Machine-learning estimates, not calculations

Q: What does ML-estimated r2SCAN+rVV10 give for the Ti₂O₃(0001) (R3̄c)/Ti₂GaN(0001) (P6₃/mmc) interface?
A: The work of interfacial separation is 3.2 J/m².

Task: estimate the ML-estimated r2SCAN+rVV10 result for Pb(001) on BaO-ended BaTiO3(001) (cubic perovskite structure) (remark: this method failed a lab check: a work of adhesion's change between two substrates).
Answer: work of separation (WoS) 0.4 J/m²

Task: estimate the ML-estimated r2SCAN+rVV10 result for the PdSi(111) (Pnma)/Nb₂GaC(0001) (P6₃/mmc) interface.
Answer: work of interfacial separation 4.2 J/m²

Task: estimate the ML-estimated r2SCAN+rVV10 result for Pnma SrCO3(101) on P21/m TiS3(001).
Answer: work of interfacial separation 0.3 J/m²